Neural-network predictions for known or invented materials:

When silicon nitride (Si3N4) in R-3m (for T = 300 K) is calculated with ML-DFT-r2SCAN, the isotopically pure lattice thermal conductivity is 149 W/(m K).
We ran ML-r2SCAN+rVV10 on CaY2MgSc2S8 in C2/m (for T = 300 K) and found that its isotopically pure lattice thermal conductivity is 4.9 W/(m K).
We ran ML-DFT-r2SCAN on CsInSiO4 in R3 (temperature: 300) and found that its mean lattice thermal conductivity with one isotope of each element at 300 K by the Boltzmann equation in r2SCAN is 1.12 W/(m K).
When CsRbC2O4 in Pmc2_1 (for T = 300 K) is calculated with ML-DFT-r2SCAN, the isotopically pure lattice thermal conductivity is 0.68 W/(m K).
We ran ML-DFT-r2SCAN on KDyTe2 in R-3m and found that its mean lattice thermal conductivity with one isotope of each element at 300 K by the Boltzmann equation in r2SCAN is 2.84 W/(m K).
When RbYMoTe4 in Pbcm (temperature: 300) is calculated with ML-DFT-r2SCAN, the mean lattice thermal conductivity with one isotope of each element at 300 K by the Boltzmann equation in r2SCAN is 0.81 W/(m K).
We ran ML-r2SCAN+rVV10 on HgZnSe2 in I-42d (for T = 300 K) and found that its isotopically pure lattice thermal conductivity is 0.83 W/(m K).
We ran ML-r2SCAN+rVV10 on NbTe3Cl in C2/c (temperature: 300) and found that its mean lattice thermal conductivity with one isotope of each element at 300 K by the Boltzmann equation in r2SCAN is 2.42 W/(m K).
We ran ML-DFT-r2SCAN on CdBeS2 in Pna21 (at 300 K) and found that its isotopically pure lattice thermal conductivity is 8.1 W/(m K).
We ran ML-DFT-r2SCAN on ZnAlPS in Pmc21 (at 300 K) and found that its isotopically pure lattice thermal conductivity is 18.6 W/(m K).
When CuInFe2O4 in P-6m2 (at 300 K) is calculated with ML-DFT-r2SCAN, the isotopically pure lattice thermal conductivity is 16.3 W/(m K).
When CdBeSe2 in Cm (for T = 300 K) is calculated with ML-r2SCAN+rVV10, the isotopically pure lattice thermal conductivity is 6.9 W/(m K).
When BaMg2WN4 in I-42m (for T = 300 K) is calculated with ML-DFT-r2SCAN, the isotopically pure lattice thermal conductivity is 8.6 W/(m K).
We ran ML-DFT-r2SCAN on Lu2WO6 in P2/c (for T = 300 K) and found that its isotopically pure lattice thermal conductivity is 5.2 W/(m K).
When Ag12Hg6Ge5RuS24 in P1 is calculated with ML-r2SCAN+rVV10, the mean lattice thermal conductivity with one isotope of each element at 300 K by the Boltzmann equation in r2SCAN is 0.277 W/(m K).
When Rb2Hf7O15 in C2/m (temperature: 300) is calculated with ML-DFT-r2SCAN, the mean lattice thermal conductivity with one isotope of each element at 300 K by the Boltzmann equation in r2SCAN is 4.0 W/(m K).